Estimates for ideal, clean interfaces

Compound; Method; Work of separation W_sep [J m-2]
cubic NdHg(111) grown on orthorhombic Mo2C(010); surrogate r²SCAN+rVV10; 3.28
orthorhombic Sr2Ge(001) grown on monoclinic Sr2B2O5(001); surrogate r²SCAN+rVV10; 0.94